Machine-learning estimates, not calculations

Q: What does ML-estimated HSE06 give for a complex of Ta replacing a Hf atom and an extra, interstitial Fe atom in baddeleyite-type HfO2?
A: The energy released by the reaction Ta_Hf(-1) + Fe_i(0) → Ta_Hf–Fe_i(-1) is 0.48 eV.

Task: estimate the estimated r2SCAN result for mobile interstitial Ga with charge +1 in In2O3 (space group Ia-3) (bixbyite).
Answer: activation energy for migration 1.09 eV

Task: estimate the ML-estimated HSE06 result for the Be_i-O_i complex in wurtzite GaN (remark: shallow levels aren't counted).
Answer: transition level above valence band (+2/0) 1.61 eV

Q: What does ML-HSE06 give for Mg substituting for Ga next to Sr substituting for Ga in zinc-blende GaAs (remark: shallow levels aren't counted)?
A: The transition level above valence band (-1/-2) is 0.48 eV.

Q: What does ML-predicted HSE06 give for As substituting for O adjacent to the Be_i defect in rutile GeO2?
A: The binding energy (positive if they attract) (As_O(+1) + Be_i(+2) → As_O–Be_i(+3)) is -0.23 eV.

Task: estimate the ML-HSE06 result for the 1NN complex of Si at a site normally held by B with Mo occupying one B site in BN (space group F-43m).
Answer: binding energy of the pair in charge state 0 1.26 eV

Q: What does estimated HSE06 give for substitutional sulfur on the nitrogen sublattice next to a Sr_Si substitution in beta-Si3N4 (space group P63/m) (remark: shallow levels aren't counted)?
A: The -1/-3 charge-state transition energy above the VBM is 5.52 eV.

Task: estimate the ML-predicted HSE06 result for vacancy-mediated C diffusion in MgO (space group Fm-3m) (rock-salt, on Mg's site, paired with a vacancy of Mg, charge -2).
Answer: migration barrier 2.45 eV

Q: What does ML-estimated HSE06 give for the Al_Ga-Te_O complex in β-Ga2O3 (remark: shallow levels aren't counted)?
A: The distance of the +4/+2 level below the conduction band is 3.27 eV.

Q: What does estimated HSE06 give for a nearest-neighbor pair of a Li interstitial and interstitial H in bixbyite Sc2O3 (remark: shallow levels aren't counted)?
A: The energy of the +2/0 transition above the valence band top is 3.45 eV.

Q: What does ML-estimated HSE06 give for a gallium atom occupying a carbon site paired with substitutional phosphorus on the carbon sublattice in 3C-SiC (space group F-43m)?
A: The binding energy (positive if they attract) (Ga_C(0) + P_C(+1) → Ga_C–P_C(+1)) is 0.13 eV.

Task: estimate the ML-estimated HSE06 result for a C interstitial paired with interstitial H in α-Ge (remark: shallow levels aren't counted).
Answer: +1/0 ionization level above the VBM 0.27 eV

Task: estimate the ML-predicted HSE06 result for migration of interstitial Si in InGaAs2 (space group P-4m2) (ordered zinc-blende, charge -2).
Answer: rate-limiting migration barrier 0.9 eV

Task: estimate the estimated HSE06 result for the nearest-neighbour configuration of one Ni atom in an interstitial position and one Si atom in place of a host Sn atom in rutile SnO2 (space group P42/mnm).
Answer: binding energy (positive if they attract) (Fermi level at the conduction band's bottom) 0.7 eV

Q: What does surrogate HSE06 give for substitutional Ti on the Zn site next to an interstitial K atom in B4 ZnO (remark: shallow levels aren't counted)?
A: The +2/+1 charge-state transition energy above the VBM is 2.34 eV.

Q: What does estimated HSE06 give for interstitial F with charge +1 in SiO2 (α-quartz)?
A: The migration barrier is 1.54 eV.

Q: What does surrogate HSE06 give for the Ge_Al-Li_i pair in wurtzite AlN?
A: The fixed-charge binding energy (q = 0) is 1.19 eV.

Task: estimate the estimated HSE06 result for interstitial Zn, q = 0 in zinc-blende AlAs.
Answer: migration energy 0.92 eV

Task: estimate the ML-estimated HSE06 result for the nearest-neighbour configuration of a single Te atom replacing Si and the Fe_i defect in silicon.
Answer: binding energy, neutral complex from neutral partners 0.43 eV

Task: estimate the ML-estimated HSE06 result for Cu interstitial carrying total charge 0 in LaAlO3 (rhombohedral).
Answer: migration barrier 1.14 eV

Q: What does ML-HSE06 give for O on Zr's site next to a vacancy of O in HfZrO4 (space group Pc) (an ordered alloy) (remark: shallow levels aren't counted)?
A: The ε(-2/-3) above the valence band maximum is 4.39 eV.

Q: What does ML-estimated HSE06 give for La on Al's site next to Sn on Al's site in α-Al2O3 (space group R-3c)?
A: The energy lowering upon pairing, La_Al(0) + Sn_Al(+1) → La_Al–Sn_Al(+1) is 0.23 eV.

Q: What does ML-predicted HSE06 give for interstitial Cr next to interstitial H in bulk 2H-WS2?
A: The neutral binding energy is 1.61 eV.

Q: What does ML-HSE06 give for substitutional Cl on the O sublattice next to a vacancy on the La site in hexagonal La2O3 (remark: shallow levels aren't counted)?
A: The 0/-2 ionization level above the VBM is 1.64 eV.